* β-Al0.75In0.5Ga0.75O3/β-Ga1.25Al0.75O3 heterojunction, coherently strained to (010)-oriented β-Al0.75Ga1.25O3: an ML model of a dielectric-dependent hybrid+SOC (remark: this method failed a lab check) electron barrier from β-Al0.75In0.5Ga0.75O3 into β-Al0.75Ga1.25O3 0.95 eV
* β-Ga1.75Al0.25O3/β-Ga2O3 heterojunction, coherently strained to (001)-oriented β-Al0.75Ga1.25O3: an ML model of a dielectric-dependent hybrid+SOC (remark: this method failed a lab check) electron barrier from β-Al0.25Ga1.75O3 into β-Ga2O3 -0.20 eV
* YLuO3/NaSbO3 on BaSn0.5Ge0.5O3(001): an ML model of a dielectric-dependent hybrid+SOC (remark: this method failed a lab check) electron barrier from YLuO3 into NaSbO3 -4.04 eV
* CaZr0.5Ge0.5O3/Ba0.5Pb0.5HfO3 on SrTiO3(001): an ML model of a dielectric-dependent hybrid+SOC (remark: this method failed a lab check) electron barrier from CaZr0.5Ge0.5O3 into Ba0.5Pb0.5HfO3 -1.70 eV
* LaInO3/SrTi0.25Ge0.75O3 on K0.5Na0.5Ta0.25Nb0.75O3(001): an ML model of a dielectric-dependent hybrid+SOC (remark: this method failed a lab check) electron barrier from LaInO3 into SrTi0.25Ge0.75O3 -1.08 eV
* PbHfO3/Pb0.5Ba0.5TiO3 heterojunction, coherently strained to (001)-oriented AgNbO3: an ML model of a dielectric-dependent hybrid+SOC (remark: this method failed a lab check) electron barrier from PbHfO3 into Ba0.5Pb0.5TiO3 -0.55 eV
* β-Ga1.25Al0.75O3/β-Ga1.75In0.25O3 heterojunction, coherently strained to (−201)-oriented β-Al0.5In0.25Ga1.25O3: an ML model of a dielectric-dependent hybrid+SOC (remark: this method failed a lab check) electron barrier from β-Al0.75Ga1.25O3 into β-In0.25Ga1.75O3 -0.58 eV
* PbSnO3/PbTiO3 on BiInO3(001): an ML model of a dielectric-dependent hybrid+SOC (remark: this method failed a lab check) electron barrier from PbSnO3 into PbTiO3 -0.21 eV
* KTaO3/LaScO3 heterojunction, coherently strained to (001)-oriented LaInO3: an ML model of a dielectric-dependent hybrid+SOC (remark: this method failed a lab check) electron barrier from KTaO3 into LaScO3 2.46 eV
* AgNbO3/YGaO3 heterojunction, coherently strained to (001)-oriented NdGaO3: an ML model of a dielectric-dependent hybrid+SOC (remark: this method failed a lab check) electron barrier from AgNbO3 into YGaO3 2.81 eV
* Pb0.5Ba0.5TiO3/NaSbO3 heterojunction, coherently strained to (001)-oriented SrHf0.25Ti0.75O3: an ML model of a dielectric-dependent hybrid+SOC (remark: this method failed a lab check) electron barrier from Ba0.5Pb0.5TiO3 into NaSbO3 -1.15 eV
* Pb0.5Sr0.5SnO3/Ba0.5Sr0.5Hf0.75Ti0.25O3 heterojunction, coherently strained to (001)-oriented NdScO3: an ML model of a dielectric-dependent hybrid+SOC (remark: this method failed a lab check) electron barrier from Sr0.5Pb0.5SnO3 into Ba0.5Sr0.5Hf0.75Ti0.25O3 0.54 eV
* PbSnO3/LaLu0.75Al0.25O3 heterojunction, coherently strained to (001)-oriented BaZr0.75Sn0.25O3: an ML model of a dielectric-dependent hybrid+SOC (remark: this method failed a lab check) electron barrier from PbSnO3 into LaAl0.25Lu0.75O3 3.27 eV
* β-Al0.75Ga1.25O3/β-AlGaO3 on β-Al1.5In0.5O3(−201): an ML model of a dielectric-dependent hybrid+SOC (remark: this method failed a lab check) electron barrier from β-Al0.75Ga1.25O3 into β-AlGaO3 0.26 eV
* BiGaO3/Ca0.5Sr0.5ZrO3 heterojunction, coherently strained to (001)-oriented La0.5Bi0.5Ga0.75In0.25O3: an ML model of a dielectric-dependent hybrid+SOC (remark: this method failed a lab check) electron barrier from BiGaO3 into Sr0.5Ca0.5ZrO3 1.50 eV
* SrHfO3/KTaO3 heterojunction, coherently strained to (001)-oriented BiSc0.25Lu0.75O3: an ML model of a dielectric-dependent hybrid+SOC (remark: this method failed a lab check) electron barrier from SrHfO3 into KTaO3 -2.43 eV